Approximate values: calculated results with some random noise added.

Using approximate HSE, we find that the transition level below conduction band (-2/-3) for a nearest-neighbor V_Si–H_i pair in 4H-silicon carbide (remark: v_Si–H_i can rearrange into a lower defect) is 0.5 eV.
Approximate PBE0 | a nearest-neighbor Ca_La–V_O pair in rhombohedral perovskite lanthanum aluminate | transition level above valence band (+1/0) | about 4.34 eV
We consider the O-decorated (10-11) grain boundary of Ru (interstitial site no. 3), for which the approximate r²SCAN segregation energy per defect is about -0.70 eV.
Next is a nearest-neighbor Nb_Hf–N_i pair in baddeleyite-type hafnium oxide (remark: Nb_Hf–N_i can rearrange into a lower defect), where approximate PBE0 puts the transition level above valence band (+2/0) at 2.43 eV.
